## TiYRh6B4 (Pmmm)
ML-r2SCAN results
energy of formation: -0.72 eV/atom

## La5Ge2Sb2 (Cmce)
ML-r2SCAN+rVV10 results
energy of formation: -1.17 eV/atom

## ZnWB2 (Pmmn)
ML-r2SCAN results
energy of formation: -0.17 eV/atom

## Sr11Sn3Bi2O4 (Cmcm)
ML-r2SCAN results
energy of formation: -1.76 eV/atom